# Neural-network predictions for real and hypothetical materials (not calculations)

ML-r²SCAN run on amorphous SiO2/HfO2 with an oxide layer of 50% Dy and 50% W, at 3.6×10¹⁴ cations/cm² (remark: a learned potential made the glass; this method failed a lab check; the HfO2 is largely crystalline) finished: Vt shift = -0.21 V
ML-r²SCAN run on a-SiO2/a-HfO2 heterostructure with a ternary oxide interlayer of 50 cation% La and 50 cation% Sm at a cation sheet density of 10.9×10¹⁴ cm⁻² (remark: a learned potential made the glass; this method failed a lab check; the HfO2 is largely crystalline) finished: Vt shift = -0.58 V
ML-r²SCAN run on amorphous SiO2/HfO2 interface modified by an oxide layer of 75 at.% C and 25 at.% Bi on a cation basis (remark: a learned potential made the glass; this method failed a lab check; the HfO2 is largely crystalline) finished: Vt shift = -0.77 V
ML-r²SCAN run on amorphous SiO2/HfO2 interface modified by an oxide layer of 75 at.% Yb and 25 at.% Lu on a cation basis (remark: a learned potential made the glass; this method failed a lab check; the HfO2 is largely crystalline) finished: Vt shift = -0.26 V
ML-r²SCAN run on amorphous SiO2/HfO2 with an oxide layer of 50% Ga and 50% Bi (remark: a learned potential made the glass; this method failed a lab check; the HfO2 is largely crystalline) finished: Vt shift = -0.38 V
ML-r²SCAN run on amorphous SiO2/HfO2 interface modified by an oxide layer of 75 at.% Tb and 25 at.% Po on a cation basis (remark: a learned potential made the glass; this method failed a lab check; the HfO2 is largely crystalline) finished: Vt shift = -0.70 V
ML-r²SCAN run on amorphous SiO2/HfO2 with an oxide layer of Gd (remark: a learned potential made the glass; this method failed a lab check; the HfO2 is largely crystalline) finished: Vt shift = -0.45 V
ML-r²SCAN run on amorphous SiO2/HfO2 interface modified by an oxide layer of 75 at.% Gd and 25 at.% Sr on a cation basis (remark: a learned potential made the glass; this method failed a lab check; the HfO2 is largely crystalline) finished: Vt shift = -0.67 V
ML-r²SCAN run on amorphous SiO2/HfO2 with an oxide layer of 50% Ge and 50% Sn (remark: a learned potential made the glass; this method failed a lab check; the HfO2 is largely crystalline) finished: Vt shift = -0.06 V
ML-r²SCAN run on amorphous SiO2/HfO2 with an oxide layer of 50% Li and 50% W (remark: a learned potential made the glass; this method failed a lab check; the HfO2 is largely crystalline) finished: Vt shift = -0.65 V
ML-r²SCAN run on amorphous SiO2/HfO2 interface modified by an oxide layer of 75 at.% Ra and 25 at.% Ba on a cation basis (remark: a learned potential made the glass; this method failed a lab check; the HfO2 is largely crystalline) finished: Vt shift = -1.22 V
ML-r²SCAN run on amorphous SiO2/HfO2 interface modified by an oxide layer of 75 at.% Ag and 25 at.% In on a cation basis (remark: a learned potential made the glass; this method failed a lab check; the HfO2 is largely crystalline) finished: Vt shift = -0.81 V
ML-r²SCAN run on amorphous SiO2/HfO2 interface modified by an oxide layer of 75 at.% Sn and 25 at.% Tm on a cation basis (remark: a learned potential made the glass; this method failed a lab check; the HfO2 is largely crystalline) finished: Vt shift = -0.07 V
ML-r²SCAN run on amorphous SiO2/HfO2 interface modified by an oxide layer of 75 at.% Yb and 25 at.% Zr on a cation basis (remark: a learned potential made the glass; this method failed a lab check; the HfO2 is largely crystalline) finished: Vt shift = -0.20 V
ML-r²SCAN run on amorphous SiO2/HfO2 with an oxide layer of 50% Ca and 50% Sc (remark: a learned potential made the glass; this method failed a lab check; the HfO2 is largely crystalline) finished: Vt shift = -0.52 V
ML-r²SCAN run on amorphous SiO2/HfO2 interface modified by an oxide layer of 75 at.% Nb and 25 at.% Ag on a cation basis (remark: a learned potential made the glass; this method failed a lab check; the HfO2 is largely crystalline) finished: Vt shift = -0.44 V